Learned estimates of DFT results for real and hypothetical materials (not first-principles results).

With ML-HSE06 with spin–orbit coupling, we obtain for Hg0.0625Zn0.9375S0.1875Se0.8125/ZnS0.375Se0.625 on In0.5625Ga0.4375P(001) (remark: this method failed a lab check) a conduction band offset of the second layer with respect to the first layer of 0.20 eV.

With ML-HSE06 with spin–orbit coupling, we obtain for the Al0.875Ga0.125As0.1875P0.8125/GaP heterojunction (substrate: Al0.8125Ga0.1875P(110)) (remark: this method failed a lab check) a conduction band offset of the second layer with respect to the first layer of 0.52 eV.

Calculations on the In0.0625Al0.9375As/Al0.9375Ga0.0625As heterojunction (substrate: InAs(001)) with ML-HSE06 with spin–orbit coupling (remark: this method failed a lab check) yield a conduction band offset of the second layer with respect to the first layer of -0.02 eV.

With ML-HSE06 with spin–orbit coupling, we obtain for the In0.1875Ga0.8125As0.5625P0.4375/In0.3125Ga0.6875As0.3125P0.6875 heterojunction (substrate: In0.5Al0.5As(001)) (remark: this method failed a lab check) a conduction band offset of the second layer with respect to the first layer of 0.08 eV.